# Learned estimates of DFT results for possibly hypothetical materials

When neutral V_Ag in Ag2Ga2Te3Se (space group No. 5) (Ag-rich) is calculated with ML-r2SCAN+rVV10, the defect formation enthalpy ΔH_f is 0.3 eV.

We ran ML-r2SCAN+rVV10 on a dilute solid solution of ruthenium in Ni (space group No. 166) and found that its solution energy E_sol (elemental solute reference) is 0.6 eV.

We ran ML-r²SCAN on K3Gd(BH4)6 (space group No. 14) (at 300 K) and found that its phonon thermal conductivity of the isotopically pure crystal is 0.7 W m-1 K-1.

We ran an ML model of the study of a defect (r2SCAN, against HSE06's band edges, with one trapped carrier's self-interaction removed) on Gd_Ba in Ba3SnO5 (space group No. 130) (remark: further charges may be stable) and found that its defect formation energy E_f (E_F at midgap, most favorable chemical potentials) is -0.2 eV.